Estimated by a model fitted to DFT

{"compound": "diamond-cubic silicon", "system": "vanadium interstitial migration, charge state -1", "method": "ML-estimated HSE", "migration barrier [eV]": 1.35}
{"compound": "tetragonal SrTiO3", "system": "vacancy-assisted F on O sites (with V_O) [+1]", "method": "ML-estimated r2SCAN", "rate-limiting migration barrier [eV]": 1.74}
{"compound": "4H-SiC", "system": "vacancy-mediated La_C (V_C partner) [+3]", "method": "ML-HSE06", "diffusion barrier [eV]": 5.16}
{"compound": "TaN", "system": "substitutional Br on the Ta sublattice diffusing with a Ta vacancy, WC-type", "method": "ML-estimated r2SCAN", "migration barrier [eV]": 3.4}
{"compound": "ZnTe", "space_group": "F-43m", "system": "+2 state of Pt interstitial, zinc-blende", "method": "estimated HSE06", "migration energy [eV]": 0.8}
{"compound": "In2O3", "space_group": "Ia-3", "system": "As migration by the vacancy mechanism, bixbyite, on O's site, paired with a vacancy of O, charge +1", "method": "surrogate r2SCAN", "kinetic barrier to long-range diffusion [eV]": 2.54}
{"compound": "Ge", "system": "W_Ge–V_Ge complex, q = 0, diamond-cubic", "method": "ML-r2SCAN", "long-range migration barrier [eV]": 1.84}
{"compound": "GaSb", "system": "+1 state of the Hf_Ga-V_Ga pair, zinc-blende", "method": "ML-estimated HSE06", "long-range migration barrier [eV]": 2.04}
{"compound": "LaAlO3", "system": "As on interstitial sites [+1], rhombohedral", "method": "estimated HSE06", "kinetic barrier to long-range diffusion [eV]": 1.5}
{"compound": "orthorhombic Si2N2O", "system": "S on interstitial sites, q = +2", "method": "ML-r2SCAN", "migration barrier [eV]": 0.98}
{"compound": "θ-Al2O3", "system": "interstitial Te atoms carrying total charge +2", "method": "estimated r2SCAN", "hopping barrier for long-range diffusion [eV]": 0.79}
{"compound": "BAs", "space_group": "F-43m", "system": "B-site Mo with an adjacent B vacancy carrying total charge 0, zinc-blende", "method": "ML-predicted r2SCAN", "activation energy for migration [eV]": 3.98}